Machine-learning estimates, not calculations

According to ML-HSE06, the Mn_Hf substitutional defect as a nearest neighbour of a single Mg atom replacing Hf in ferroelectric orthorhombic HfO2 (remark: shallow levels aren't counted) has a ε(-2/-3) above the valence band maximum of 2.51 eV.